These calculated values have been blurred a little, so none is exact

* monoclinic ZrO2, N_O substitution paired with interstitial F: approximate HSE06 (remark: N_O–F_i(+4) can rearrange into a lower defect; the host may rearrange around N_O–F_i(+4); N_O–F_i can rearrange into a lower defect; the host may rearrange around F_i(0); F_i can rearrange into a lower defect) binding energy of the complex formed via N_O(+4) + F_i(0) → N_O–F_i(+4) 2.19 eV
* crystalline InGaZnO4, with Ga and Zn ordered in rows, complex of the O interstitial and one Ga atom in place of a host Zn atom at nearest-neighbour separation: approximate HSE06 binding energy for E_F pinned at mid-gap -0.29 eV
* beta-Si3N4 (P63/m), P at a site normally held by Si paired with a single O interstitial at nearest-neighbour distance: approximate HSE06 (remark: the host may rearrange around O_i(-2)) pair binding energy at total charge -1 2.35 eV
* monoclinic HfO2, substitutional Ba on the Hf sublattice paired with Nb at a Hf site: approximate HSE06 (remark: the host may rearrange around Ba_Hf–Nb_Hf(+2); a lower state of Ba_Hf–Nb_Hf(+2) may be missing; the host may rearrange around Ba_Hf(+1); a lower state of Ba_Hf(+1) may be missing) binding energy at E_F = the host's own trapped hole's level 0.48 eV
* α-Al2O3, complex of substitutional Hf on the Al site and one Y atom in place of a host Al atom at nearest-neighbour separation: approximate HSE06 binding energy, neutral complex from neutral partners -0.33 eV
* C (Fd-3m), migration of interstitial cobalt, diamond-cubic, charge 0, unpaired electrons: 1: approximate HSE06 energy barrier for diffusion (excluding formation) (in all three dimensions) 0.68 eV
* MgO (Fm-3m), F on the O site paired with a O vacancy in charge state +3, rock-salt: approximate r2SCAN (remark: The guest and the vacancy have formal charges of one sign, so they may repel, and be kept together only by the definition) rate-limiting migration barrier (in all three dimensions) 1.17 eV
* alpha-quartz SiO2 (P3221), As_Si-V_Si complex: approximate HSE06 (remark: As_Si–v_Si(-5) can rearrange into a lower defect; the host may rearrange around As_Si–v_Si(-5); As_Si–v_Si(-5) may not be converged; v_Si(-4) may not be converged) binding energy (positive if they attract) (As_Si(-1) + v_Si(-4) → As_Si–v_Si(-5)) -0.88 eV
* 4H-SiC, P_Si substitutional defect in the first coordination shell of the C_Si substitutional defect: approximate HSE06 binding energy (positive if they attract) (C_Si(0) + P_Si(+1) → C_Si–P_Si(+1)) 0.08 eV
* bulk hexagonal BN, C_B-O_N pair: approximate HSE06 thermodynamic -1/-2 level above the valence band 4.88 eV
* CuAu-I ordered InGaAs2 (P-4m2), vacancy on the In sublattice directly beside the Si_Ga substitutional defect, an ordered alloy: approximate HSE06 (remark: Si_Ga–v_In can rearrange into a lower defect; v_In can rearrange into a lower defect) charge-conserving binding energy for Si_Ga(+1) + v_In(-1) → Si_Ga–v_In(0) 0.62 eV
* wurtzite AlN, interstitially diffusing Ge in the +4 charge state: approximate r2SCAN (remark: In r2SCAN a form with the displaced host atom further from the guest, or the host further rearranged, lies up to 0.5 eV below the lowest compact form) activation energy for migration (within the (0 0 1) plane) 2.76 eV
* Ir, Zn on the Ir site paired with a Ir vacancy, fcc: approximate r2SCAN energy barrier for diffusion (excluding formation) (in all three dimensions) 2.35 eV
* zinc-blende InP, complex of Sn on the In site and the P vacancy: approximate HSE06 binding energy for E_F pinned at the conduction band's bottom 0.77 eV
* β-Ga2O3, vacant Ga site in the first coordination shell of the Be-on-Ga substitution: approximate HSE06 (remark: Be_Ga–v_Ga(0) can rearrange into a lower defect; Be_Ga–v_Ga can rearrange into a lower defect) position of the 0/-2 level above the VBM 1.52 eV
* La2O3 (P-3m1), F migration by the vacancy mechanism, hexagonal, on O's site, paired with a vacancy of O, charge +3: approximate r2SCAN (remark: The guest and the vacancy have formal charges of one sign, so they may repel, and be kept together only by the definition) migration barrier (within the (0 0 1) plane) 0.51 eV
* wurtzite GaN (P63mc), Fe-on-Ga substitution adjacent to Be substituting for Ga: approximate HSE06 transition level for +1/0 relative to the VBM -0.17 eV
* diamond cubic Si, H at an interstitial site next to Ga at a site normally held by Si: approximate HSE06 binding energy for E_F pinned at the conduction band's bottom 0.4 eV
* ZnO (P63mc), Na(i), q = +1, wurtzite: approximate r2SCAN rate-limiting migration barrier (within the (0 0 1) plane) 0.85 eV
* ZnTe (F-43m), P atom occupying a Te site next to a H_i interstitial: approximate HSE06 energy lowering upon pairing, P_Te(-1) + H_i(-1) → P_Te–H_i(-2) -0.6 eV
* rutile SnO2, +1 state of mobile interstitial N, unpaired electrons: 2: approximate HSE06 (remark: If the spin changes on the way, to 0 unpaired electrons, the barrier in r2SCAN could be as low as 1.06 eV; If the spin changes on the way, to 0 unpaired electrons, the barrier in HSE06 could be as low as 1.03 eV) hopping barrier for long-range diffusion (along [1 -1 0]) 1.7 eV
* SiGe, ordered as zinc blende (the real alloy is random), first-neighbour pair formed by the P_Si substitutional defect and a vacancy left by a missing Si atom: approximate HSE06 (remark: P_Si–v_Si(-2) can rearrange into a lower defect; P_Si–v_Si(-3) can rearrange into a lower defect; P_Si–v_Si can rearrange into a lower defect) -2/-3 level, VBM-referenced 1.11 eV
* zircon-type ZrSiO4, La_Zr-H_i pair: approximate HSE06 binding energy for all-neutral constituents 5.84 eV
* CaF2 (Fm-3m), substitutional La on the Ca sublattice next to a La_Ca substitution: approximate HSE06 (remark: the host may rearrange around La_Ca–La_Ca(-1); the host may rearrange around La_Ca(-1)) complex binding energy for total charge -1 1.24 eV
* ZrN (Fm-3m), N-site F with an adjacent N vacancy, rock-salt: approximate r2SCAN long-range migration barrier (in all three dimensions) 2.49 eV
* cubic Y2O3 (Ia-3), Al_Y-V_O complex: approximate HSE06 binding energy (Fermi level at mid-gap) 1.03 eV
* tetragonal GeO2, V_O defect in the first coordination shell of an empty O lattice site: approximate HSE06 (remark: v_O–v_O(+4) may not be converged) +4/+2 thermodynamic level (from VBM) 1.22 eV
* bulk 2H-WS2, Cl_S-V_W complex: approximate HSE06 stabilization energy of the pair in Cl_S(0) + v_W(-2) → Cl_S–v_W(-2) 2.93 eV
* TiO2 (I41/amd), Li migration by the interstitial mechanism, anatase, charge +1: approximate r2SCAN migration barrier (in all three dimensions) 0.51 eV